Approximate values: calculated results with some random noise added.

With the approximate r2SCAN functional, the transition level above valence band (0/-1) for a defect pair of a Ta atom occupying a Hf lattice site and a Zr vacancy in monoclinic HZO (Pc, an ordered alloy) (remark: the host may rearrange around Ta_Hf–v_Zr(0); Ta_Hf–v_Zr can rearrange into a lower defect) works out to 1.0 eV.
Method: approximate HSE06; property: migration barrier (within the (0 0 1) plane); structure: Cl migration by the interstitial mechanism in SiC (P63mc, 4H, charge -1); value: about 1.31 eV.
Within approximate r2SCAN, the segregation energy at the deepest site for Si in Ta at 650 K comes to about -1.48 eV.
For a defect pair of a F atom occupying an O lattice site and a Sn vacancy in rutile tin dioxide (remark: the host may rearrange around F_O–v_Sn(0); F_O–v_Sn can rearrange into a lower defect), the transition level below conduction band (0/-2) expected from approximate HSE06 is 0.9 eV.
Applied to C hopping between interstitial positions in monoclinic HZO (Pc, ordered ferroelectric, q = +4), approximate HSE06 gives the migration barrier (along [1 0 0]) as about 1.0 eV.
Density functional theory with approximate HSE06 puts the binding energy (positive if they attract) (between neutral defects) for a defect pair of a Sr atom occupying a Hf lattice site and a Ta atom occupying a Hf lattice site in m-hafnium oxide (remark: the host may rearrange around Sr_Hf(0)) at 3.36 eV.
For the Cu Σ5(210) GB with interstitial C (site 1) in a 2× supercell, the segregation energy per defect at the approximate r2SCAN (Ansatz, on a learned potential's structure, grain ang: 15, mesh ang: 48, relaxed ang: 10) level of theory is -0.97 eV.
Based on approximate r2SCAN+rVV10 with HSE06 band edges, the electron barrier for Cmcm TiSi2(010) on Cm ScAl3N4(010) [wurtzite (11-20)] (remark: this method failed a lab check: a barrier's change between two metals on one substrate) is estimated at 2.2 eV.
Q: What is the approximate r2SCAN migration barrier (in all three dimensions) for Mn hopping between interstitial positions in cubic boron nitride (F-43m, zinc-blende, q = 0, unpaired electrons: 1) (remark: If the spin changes on the way, to 3 unpaired electrons, the barrier in r2SCAN could be as low as 1.60 eV; If the spin changes on the way, to 3 unpaired electrons, the barrier in HSE06 could be as low as 1.38 eV)? A: about 2.25 eV.
For Pb substituting for Ge or Si at the interface between Si0.5Ge0.5 and the Ge(001) substrate (0.78×10¹⁴ per cm²) (remark: the alloy is an ordered stand-in), we find the approximate r2SCAN segregation energy (from the interior of Ge) to be about -0.03 eV.
Turning to a Sc atom occupying a Ce lattice site in ceria (CeO2) (Fm-3m), the approximate HSE06 metastable transition level below conduction band (0/-1) amounts to 3.1 eV.
The table lists the approximate HSE06 metastable transition level below conduction band (-2/-3) for a defect pair of a F atom occupying an O lattice site and a Ge atom occupying an Al lattice site in alpha-alumina (remark: some electrons of F_O–Ge_Al(-3) may be the host's own) as about 1.02 eV.
The shift of the band offsets (GaP less Si) that approximate r2SCAN assigns to nitrogen occupying the silicon site at the interface of GaP grown on (001)-oriented silicon (1.69×10¹⁴ per cm²) (remark: another sort of site lies lower) is -0.05 eV.
